Os (0001) deposited on AlN (11−20) / ML-r2SCAN+rVV10 (remark: this method failed a lab check) / reversible work per unit area to separate the interface into two free surfaces 2.43 J/m^2
cubic MgSiNi3Au (Pm-3m) / ML-GGA-PBEsol / resistivity ρ at 300 K 12.7 μΩ·cm
a-Si0.6Ho0.4N1.2 on top of GaN / ML-r2SCAN with hybrid band edges (remark: a learned potential made the glass; this method failed a lab check; 4f levels left out) / electron barrier from GaN into Si0.6Ho0.4N1.2 1.21 eV
In0.25Ga0.75As0.1875P0.8125–AlP heterointerface on a (001) In0.1875Al0.8125As substrate / ML-HSE06 + spin-orbit coupling (remark: this method failed a lab check) / hole barrier from In0.25Ga0.75As0.1875P0.8125 into AlP 0.54 eV
tetragonal RbGaPo2 (I4/mcm) / ML-r²SCAN / G 10.7 GPa
Tl3NpTe4 (Cmmm) / ML-r2SCAN+rVV10 / estimated bandgap 0.00 eV
monoclinic PtCu2Be9 (C2/m), (20-1) surface plane / ML-r²SCAN / work function φ 4.74 eV
In0.1875Al0.6875Ga0.125P–Al0.9375Ga0.0625As heterointerface on a (001) GaP substrate / ML-HSE06 + spin-orbit coupling (remark: this method failed a lab check) / electron barrier from In0.1875Al0.6875Ga0.125P into Al0.9375Ga0.0625As -0.01 eV
Zr4Ga2S (C2/m) / ML-r²SCAN / resistivity ρ at 300 K 53 μΩ·cm
orthorhombic TiNiB (Cmcm) / ML-r²SCAN / ωp 4.17 eV
amorphous 74.2TiO2–25.8Bi2O3 (mol%) / ML-r²SCAN (remark: a learned potential made the glass) / total dielectric constant (electronic + ionic) 31.3
Sr2Sb2O7 (Fd-3m), at 300 K / ML-r²SCAN / isotope-pure lattice thermal conductivity (LTC) 7.9 W/m·K
In0.4375Ga0.5625As–In0.5625Al0.0625Ga0.375As0.5625P0.4375 heterointerface on a (001) InP substrate / ML-HSE06 + spin-orbit coupling (remark: this method failed a lab check) / electron barrier from In0.4375Ga0.5625As into In0.5625Al0.0625Ga0.375As0.5625P0.4375 0.22 eV
CoPd4Pt5 (P4/mmm) / ML-r²SCAN / G 74 GPa
monoclinic Y2CrO6 (Pc) / ML-HSE / clamped-ion dielectric permittivity ε(∞) 4.01
YPS4 (2L) / ML-r2SCAN+rVV10 (remark: this method failed a lab check) / energy per unit area required to separate the layers 0.217 J/m^2
amorphous 40.8La2O3–59.2TeO2 (mol%) / ML-r2SCAN with HSE06's shift (remark: a learned potential made the glass; this method failed a lab check) / estimated Eg (Tauc) 3.81 eV
Cd2V2O7 (C2/c) / ML-HSE / estimated bandgap 4.19 eV
SrZnSbO5 (C2/c) / ML-r²SCAN (remark: without LO-TO splitting) / highest-frequency Γ mode without LO–TO splitting 743 cm⁻¹
C30H30N2O16Y2 (P-1) / ML-r2SCAN+rVV10 / conduction-band effective mass 10.6 m0
La6Ni16Al7 (R3m), (11-20) surface / ML-r²SCAN / surface energy γ 1.41 J/m^2
a-Si0.85Sr0.15O1.392N0.306 / ML-r²SCAN (remark: a learned potential made the glass) / formation energy -2.59 eV/atom
Tb3ONSe2 (C2/m), Cl on O's site / ML-r2SCAN with HSE06 band edges (remark: further charges may be stable; 4f levels left out) / (+/0) charge transition level above the VBM 2.89 eV
orthorhombic CaFeGaO4 (Imma) / ML-r2SCAN+U and HSE06 / clamped-ion dielectric permittivity ε(∞) 3.90